Machine-learning estimates, not calculations

ML-estimated r2SCAN+rVV10 gives a Ta(110)/zircon-structured YVO<sub>4</sub>(110) stack (remark: this method failed a lab check: a work of adhesion's change between two substrates) a W<sub>sep</sub> of 2.09 J/m2. ML-estimated r2SCAN+rVV10 gives Cu<sub>2</sub>O(110) (Pn-3m) on an InOF(101) (Fddd) substrate a W<sub>sep</sub> of 0.87 J/m2. ML-estimated r2SCAN+rVV10 gives Au(111) (Fm-3m) on a TbTe(100) (Fm-3m) substrate a W<sub>sep</sub> of 1.67 J/m2. ML-estimated r2SCAN+rVV10 predicts that a Cu<sub>3</sub>Au(111)/B-terminated aluminium diboride-structured MgB<sub>2</sub>(0001) stack (remark: this method has passed no lab check, and failed one on pairs that react) has a W<sub>sep</sub> of 3.59 J/m2. ML-estimated r2SCAN+rVV10 predicts that TaO<sub>2</sub>(101) (P4<sub>2</sub>/mnm) on a Ru<sub>4</sub>Si<sub>3</sub>(010) (Pnma) substrate has a W<sub>sep</sub> of 2.41 J/m2. ML-estimated r2SCAN+rVV10 gives LiTl(100) (Pm-3m) on a Zr(10-11) (P6<sub>3</sub>/mmc) substrate a W<sub>sep</sub> of 2.23 J/m2. ML-estimated r2SCAN+rVV10 predicts that Pnma YCuS2(001) on I4/mcm AgAuF4(112) has a W<sub>sep</sub> of 0.72 J/m2. ML-estimated r2SCAN+rVV10 gives MoSe<sub>2</sub>(0001) (P6<sub>3</sub>/mmc) on a SrF<sub>2</sub>(110) (Fm-3m) substrate a W<sub>sep</sub> of 0.31 J/m2. ML-estimated r2SCAN+rVV10 gives P63/mmc Ru(0001) on I41/a SrMoO4(101) (remark: this method failed a lab check: work of separation) a W<sub>sep</sub> of 0.68 J/m2. ML-estimated r2SCAN+rVV10 predicts that LaZn(110) (Pm-3m) on a Mg<sub>2</sub>Si(110) (Fm-3m) substrate (remark: this method failed a lab check: work of separation) has a W<sub>sep</sub> of 1.71 J/m2. ML-estimated r2SCAN+rVV10 predicts that Mo<sub>3</sub>Ge(110) (Pm-3n) on a Pd<sub>3</sub>Sn(111) (Pm-3m) substrate has a W<sub>sep</sub> of 3.73 J/m2. ML-estimated r2SCAN+rVV10 gives NbGa<sub>3</sub>(001) (I4/mmm) on a TaAs(001) (I4<sub>1</sub>md) substrate a W<sub>sep</sub> of 4.14 J/m2. ML-estimated r2SCAN+rVV10 gives In(101) (I4/mmm) on a Ni<sub>3</sub>Sn<sub>4</sub>(001) (C2/m) substrate a W<sub>sep</sub> of 1.42 J/m2. ML-estimated r2SCAN+rVV10 predicts that P-4m2 AlGaAs2(112) [zincblende (110)] on R-3 CaSnO3(10-14) has a W<sub>sep</sub> of 1.6 J/m2. ML-estimated r2SCAN+rVV10 gives Im-3m Cr(100) on P42/mnm GeO2(100) (remark: this method failed a lab check: work of separation) a W<sub>sep</sub> of 4.04 J/m2. ML-estimated r2SCAN+rVV10 predicts that Cu<sub>3</sub>Al(100) (Pmmn) on a NbIr(100) (P4/mmm) substrate has a W<sub>sep</sub> of 4.18 J/m2.